ML estimates for known or invented materials:

ML-r²SCAN+rVV10 run on cubic YPd3 (100)/cubic CaO (100) interface (remark: this method failed a lab check) finished: work of interfacial separation = 1.2 J m-2
ML-r²SCAN+rVV10 run on tetragonal Ni3P (110)/cubic Ge (110) interface, coincidence cell 2 (remark: this method failed a lab check) finished: work of interfacial separation = 2.0 J m-2
ML-r²SCAN+rVV10 run on F-43m CdS(110) on Ia-3 Sc2O3(110) (remark: this method failed a lab check) finished: work of interfacial separation = 0.7 J m-2
ML-r²SCAN+rVV10 run on cubic GaP (110)/hexagonal AuSn (10-11) interface (remark: this method failed a lab check) finished: work of interfacial separation = 1.2 J m-2
ML-r²SCAN+rVV10 run on B32 LiGa (111)/B3 AlSb (110) interface (remark: this method failed a lab check) finished: work of interfacial separation = 0.9 J m-2
ML-r²SCAN+rVV10 run on cubic YB6 (111)/cubic YPd3 (110) interface, coincidence cell 3 (remark: this method failed a lab check) finished: work of interfacial separation = 2.9 J m-2
ML-r²SCAN+rVV10 run on cubic SrPd2 (110)/orthorhombic CaSnO3 (100) interface (remark: this method failed a lab check) finished: work of interfacial separation = 2.0 J m-2
ML-r²SCAN+rVV10 run on Pm-3m ScAl3(110) on Pm-3m BaSnO3(110) (remark: this method failed a lab check) finished: work of interfacial separation = 2.7 J m-2
ML-r²SCAN+rVV10 run on P3121 AlPO4(0001) on I-42d AgInSe2(110) (remark: this method failed a lab check) finished: work of interfacial separation = 1.0 J m-2
ML-r²SCAN+rVV10 run on Pnnm OsP2(101) on R-3c LaAlO3(10-14) (remark: this method failed a lab check) finished: work of interfacial separation = 1.5 J m-2
ML-r²SCAN+rVV10 run on R-3m KTbS2(10-14) on Pm-3m LaB6(111) (remark: this method failed a lab check) finished: work of interfacial separation = 0.7 J m-2
ML-r²SCAN+rVV10 run on 3C-Ag (111)/cubic TiN (100) interface (remark: this method failed a lab check) finished: work of interfacial separation = 1.3 J m-2
ML-r²SCAN+rVV10 run on monoclinic TaSe3 (001)/monoclinic Ag2SiS3 (001) interface (remark: this method failed a lab check) finished: work of interfacial separation = 0.3 J m-2
ML-r²SCAN+rVV10 run on Fd-3m La2Hf2O7(110) on P-3m1 CaMg2N2(0001) (remark: this method failed a lab check) finished: work of interfacial separation = 0.9 J m-2
ML-r²SCAN+rVV10 run on cubic CsF (100)/bixbyite Lu2O3 (100) interface (remark: this method failed a lab check) finished: work of interfacial separation = 1.3 J m-2
ML-r²SCAN+rVV10 run on body-centered cubic W (110)/δ-TaNi3 (001) interface (remark: this method failed a lab check) finished: work of interfacial separation = 5.5 J m-2